Estimated by a model fitted to DFT

Crystal, Theory, Remark, Result
cubic cobalt aluminide (111) deposited on orthorhombic MgTe2O5 (010), ML-estimated r2SCAN+rVV10, this method failed a lab check: work of separation, separation work 1.59 J/m2
hexagonal SrAg5 (0001) deposited on orthorhombic InGaN2 (010) [wurtzite (10-10)], ML-estimated r2SCAN+rVV10, this method failed a lab check: work of separation, separation work 1.98 J/m2
hexagonal tungsten mononitride (10-12) deposited on hexagonal BaAg5 (0001), ML-estimated r2SCAN+rVV10, -, separation work 2.46 J/m2
tantalum (110) coating on wolframite-type indium tantalate (−111), ML-estimated r2SCAN+rVV10, this method failed a lab check: a work of adhesion's change between two substrates, ideal work of separation (W_sep) 2.67 J/m2
NaCl-type lanthanum bismuthide (100) deposited on silica (100) [P41212], ML-estimated r2SCAN+rVV10, this method failed a lab check: work of separation, separation work 1.8 J/m2
Pnma ZrPtGe(100) on Cmc21 K2Se3(010), ML-estimated r2SCAN+rVV10, this method failed a lab check: work of separation, separation work 3.32 J/m2
P42/mnm MgF2(110) on P4/nmm BiOI(001), ML-estimated r2SCAN+rVV10, -, separation work 0.17 J/m2
I4/m Ti4O5(101) on Im-3m Li(110), ML-estimated r2SCAN+rVV10, -, separation work 2.02 J/m2